Estimates, from a fitted model

Columns: ML-estimated E_g [eV]; ML-estimated point of fusion [K]; ML-estimated Debye θ [kelvin]; ML-estimated dielectric constant
DyTeCl: 2.0 1478 187 12.0
NaNiH3: 1.5 812 492 14.4
NdZnAs0.98Sb0.02O: 1.8 1859 314 23.4
Gd4Si3Se12: 2.0 1389 216 14.1
NiCS0.64O0.36NI0.01: 2.4 931 300 6.7
Rb6MnPt6PbS13: 1.3 1096 165 10.5
NaTa0.2Nb0.8O3: 3.5 1491 473 52
Sr0.6Ca0.4TiN2 (P4/nmm): 1.6 1993 470 26.0
Ag2MnGeS4: 2.3 1111 229 9.0
Er2(TeO4)3: 3.4 1549 407 14.3
La5Sb2Se9Cl3 (Pbcm): 1.7 1383 219 19.6
GeCe0.3Sb5.7Te10: 0.36 834 173 197
HfN2 (Pnma): 2.3 2436 556 23.0
N3SbSr2 (P63mc): 1.8 1517 358 14.4
RbVCu2S3O: 1.5 1037 236 8.0
ScAs0.95P0.05O4: 5.5 1689 577 12.1